Rough figures, taken from calculations and perturbed at random

Calculations on N on O's site next to Ti on Zr's site in monoclinic ZrO2 (space group P21/c) with approximate HSE yield a transition level ε(2+/-) measured down from the CBM of 3.01 eV.